V (110) in contact with FeB-type HfSi (111) | ML-r2SCAN+rVV10 (remark: this method failed a lab check) | W_sep 4.18 J/m²
Co (0001) in contact with spinel-type MgGa2O4 (001) | ML-r2SCAN+rVV10 (remark: this method failed a lab check) | W_sep 1.04 J/m²
Au(001) on NaF(110) (rock salt structure) | ML-r2SCAN+rVV10 (remark: this method failed a lab check) | W_sep 0.53 J/m²
Au (111) in contact with B-terminated aluminium diboride-type VB2 (0001) | ML-r2SCAN+rVV10 (remark: this method failed a lab check) | W_sep 2.31 J/m²
Os(0001) on LaAlO3(10−14) (rhombohedral perovskite structure) | ML-r2SCAN+rVV10 (remark: this method failed a lab check) | W_sep 1.43 J/m²
Mg (0001) in contact with delafossite-type CuAlO2 (01−12) | ML-r2SCAN+rVV10 (remark: this method failed a lab check) | W_sep 1.02 J/m²
Ca (001) in contact with SiO2 (100) (rutile type) | ML-r2SCAN+rVV10 (remark: this method failed a lab check) | W_sep 0.72 J/m²
Sc (0001) in contact with Mo-terminated tungsten carbide-type MoC (0001) | ML-r2SCAN+rVV10 (remark: this method failed a lab check) | W_sep 3.75 J/m²
Li (110) in contact with TiO2 (110) (rutile type) | ML-r2SCAN+rVV10 (remark: this method failed a lab check) | W_sep 2.53 J/m²
Mg(0001) on MgF2(100) (rutile structure) | ML-r2SCAN+rVV10 (remark: this method failed a lab check) | W_sep 0.32 J/m²
Ni (001) in contact with Ta-terminated aluminium diboride-type TaB2 (0001) | ML-r2SCAN+rVV10 (remark: this method failed a lab check) | W_sep 5.77 J/m²
TiN (001) in contact with antifluorite-type Li2O (111) | ML-r2SCAN+rVV10 (remark: this method failed a lab check) | W_sep 0.74 J/m²